Q: What does ML-DFT (r2SCAN) give for Si4 Ta2 V3 (space group P2_1/c)?
A: The shear modulus is 119 GPa.

Q: What does ML-r2SCAN+rVV10 with HSE06 band edges give for BiOI monolayer in contact with NiSi2(111) (remark: this method failed a lab check)?
A: The electron barrier is -0.25 eV.